Estimates for ideal, clean interfaces

Formula & Functional & Remark & Work of separation [J/m²] \\
\hline
Pm-3n Nb3Pt(100) on Fm-3m Co2MnGe(100) & ML-r2SCAN+rVV10 & - & 4.92 \\
tantalum hemicarbide (0001)/boron phosphate (100) interface & ML-r2SCAN+rVV10 & this method failed a lab check: work of separation & 1.03 \\